Surrogate-model predictions

With ML-predicted r2SCAN+rVV10, we obtain for a Sn (110) [I41/amd]/V3B2 (100) [P4/mbm] stack an ideal work of separation (W_sep) of 3.1 J m⁻².
With ML-predicted r2SCAN+rVV10, we obtain for Fm-3m Pd(110) on I-42d ZnGeAs2(100) (remark: this method failed a lab check: work of separation) an ideal work of separation (W_sep) of 2.9 J m⁻².